Approximate values from a learned model for real and hypothetical materials.

Formula & Space group & Functional & Enthalpy of formation [eV per atom] \\
\hline
Nb$_{2}$TaNaO$_{5}$F$_{6}$ & P2$_{1}$2$_{1}$2$_{1}$, #19 & ML-r²SCAN & -3.21 \\